Estimated by a model fitted to DFT

At the ML-r2SCAN+rVV10 level, Sb₂Se₃ (100) [Pnma] on SnF₄ (001) [I4/mmm] shows a work of separation of 0.19 J m-2.

According to ML-r2SCAN+rVV10, Pt₃Si (111̄) [C2/m] on BaSiO₃ (001) [P2₁2₁2₁] (remark: this method failed a lab check: work of separation) has a work of separation of 1.35 J m-2.

According to ML-r2SCAN+rVV10, Nb₃Pt (111) [Pm3̄n] on BaGeF₆ (112̄0) [R3̄m] (remark: this method failed a lab check: work of separation) has a work of separation of 0.94 J m-2.

At the ML-r2SCAN+rVV10 level, Cmcm HfGe2(021) on Pm-3m ScAl3(110) shows a work of separation of 2.47 J m-2.

According to ML-r2SCAN+rVV10, ScRh₃ (111) [Pm3̄m] on Ba₂PCl (0001) [R3̄m] (remark: this method failed a lab check: work of separation) has a work of separation of 0.77 J m-2.

According to ML-r2SCAN+rVV10, In (001) [I4/mmm] on NbAs₂ (201̄) [C2/m] has a work of separation of 1.61 J m-2.

At the ML-r2SCAN+rVV10 level, SrN₆ (001) [Fddd] on MgO (100) [Fm3̄m] shows a work of separation of 0.51 J m-2.

According to ML-r2SCAN+rVV10, Fm-3m NbN(100) on F-43m DyNiSb(100) (remark: this method failed a lab check: work of separation) has a work of separation of 2.01 J m-2.

At the ML-r2SCAN+rVV10 level, La₂GeI₂ (0001) [R3̄m] on La₂O₃ (011̄1) [P3̄m1] shows a work of separation of 0.32 J m-2.

At the ML-r2SCAN+rVV10 level, the Al (001)–corundum-type Ga₂O₃ (112̄0) interface (remark: this method failed a lab check: a work of adhesion's change between two substrates) shows a work of separation of 2.23 J m-2.

At the ML-r2SCAN+rVV10 level, HfGe₂ (010) [Cmcm] on TaRuSb (110) [F4̄3m] (remark: this method failed a lab check: work of separation) shows a work of separation of 2.73 J m-2.

According to ML-r2SCAN+rVV10, ZrGe₂ (001) [Cmcm] on TaSb₂ (201̄) [C2/m] has a work of separation of 1.67 J m-2.

At the ML-r2SCAN+rVV10 level, Dy (101̄1) [P6₃/mmc] on BaHI (001) [P4/nmm] (remark: this method failed a lab check: work of separation) shows a work of separation of 0.53 J m-2.

At the ML-r2SCAN+rVV10 level, Pt₂Ge (101̄1) [P6̄2m] on Zr (101̄0) [P6₃/mmc] shows a work of separation of 4.67 J m-2.

According to ML-r2SCAN+rVV10, TaN (101̄0) [P6̄m2] on BaZrO₃ (100) [Pm3̄m] (remark: this method failed a lab check: work of separation) has a work of separation of 1.7 J m-2.

According to ML-r2SCAN+rVV10, the Y (0001)–YTaO₄ (1̄11) interface (remark: this method failed a lab check: a work of adhesion's change between two substrates) has a work of separation of 1.87 J m-2.

At the ML-r2SCAN+rVV10 level, Fmmm Cs2P3(111) on F-43m GaN(110) shows a work of separation of 0.52 J m-2.

At the ML-r2SCAN+rVV10 level, ZrH₂ (101) [I4/mmm] on Cr₃C₂ (101) [Pnma] shows a work of separation of 3.16 J m-2.

At the ML-r2SCAN+rVV10 level, P63/mmc InSe(0001) on Fm-3m HfO2(111) shows a work of separation of 0.26 J m-2.

At the ML-r2SCAN+rVV10 level, ScB₂ (0001) [P6/mmm] on MoO₃ (100) [Pnma] (remark: this method failed a lab check: work of separation) shows a work of separation of 5.11 J m-2.

At the ML-r2SCAN+rVV10 level, CoGa₃ (100) [P4₂/mnm] on Ti₃SiC₂ (101̄2) [P6₃/mmc] shows a work of separation of 2.62 J m-2.

According to ML-r2SCAN+rVV10, Fm-3m ScSb(100) on F-43m GaSb(110) (remark: this method failed a lab check: work of separation) has a work of separation of 0.72 J m-2.

According to ML-r2SCAN+rVV10, RbTmO₂ (0001) [R3̄m] on LiRhO₂ (0001) [R3̄m] has a work of separation of 0.88 J m-2.

At the ML-r2SCAN+rVV10 level, Pm-3n V3Sb(110) on P3221 SiO2(01-11) (remark: this method failed a lab check: work of separation) shows a work of separation of 2.87 J m-2.

According to ML-r2SCAN+rVV10, MoC (101̄0) [P6̄m2] on MgTa₂O₆ (100) [P4₂/mnm] (remark: this method failed a lab check: work of separation) has a work of separation of 0.82 J m-2.

At the ML-r2SCAN+rVV10 level, Ti₂C (111) [Fd3̄m] on PtAl (111) [P2₁3] shows a work of separation of 4.6 J m-2.

According to ML-r2SCAN+rVV10, Ce(001) on SiO2(100) (rutile structure) (remark: this method failed a lab check: a work of adhesion's change between two substrates) has a work of separation of 1.13 J m-2.

At the ML-r2SCAN+rVV10 level, PtAl (100) [P2₁3] on CuBSe₂ (110) [I4̄2d] (remark: this method failed a lab check: work of separation) shows a work of separation of 0.79 J m-2.

At the ML-r2SCAN+rVV10 level, Ti₂O (0001) [P3̄m1] on NbAs (001) [I4₁md] shows a work of separation of 4.7 J m-2.

According to ML-r2SCAN+rVV10, Ag (110) [Fm3̄m] on Co₂FeGa (111) [Fm3̄m] has a work of separation of 2.88 J m-2.

According to ML-r2SCAN+rVV10, the Nb (110)–O-terminated PtCoO₂ (0001) interface (remark: this method has passed no lab check, and failed one on pairs that react) has a work of separation of 5.03 J m-2.

According to ML-r2SCAN+rVV10, the Pt (111)–Sn-terminated Zr₂SnC (0001) interface (remark: this method has passed no lab check, and failed one on pairs that react) has a work of separation of 3.71 J m-2.